Approximate values from a learned model for materials that may not exist

ML-r2SCAN+rVV10 run on cubic CsF(110) on top of cubic NdCd(110) (remark: this method failed a lab check) finished: work of separation = 0.85 J/m²
ML-r2SCAN+rVV10 run on P-6m2 NbN(10-10) on Cmcm Hf3AlN(001) (remark: this method failed a lab check) finished: work of separation = 3.54 J/m²